Estimated by a model fitted to DFT

Crystal  Theory  Remark  Work of separation [J/m²]
P6/mmm FeSn(20-21) on Im-3m Li(110)  ML-estimated r2SCAN+rVV10  -  1.7
Hf2S(0001) (P6_3/mmc)/Ti5Al2C3(0001) (R-3m)  ML-estimated r2SCAN+rVV10  -  3.7
CaSc2O4(100) (Pnma)/CuInTe2(103) (I-42d)  ML-estimated r2SCAN+rVV10  -  0.9
Tb(0001) (P6_3/mmc)/Zr3O(0001) (R-3c)  ML-estimated r2SCAN+rVV10  -  2.8
Co2FeGa(111) (Fm-3m)/YGe(111) (Cmcm)  ML-estimated r2SCAN+rVV10  -  3.3
ZrO2(100) (P4_2/nmc)/BaSb2O6(10-12) (P-31m)  ML-estimated r2SCAN+rVV10  -  2
LaNi2(111) (Fd-3m)/Ti2C(111) (Fd-3m)  ML-estimated r2SCAN+rVV10  -  2.9
Cr3Si(100) (Pm-3n)/InP(110) (F-43m)  ML-estimated r2SCAN+rVV10  this method failed a lab check: work of separation  2.5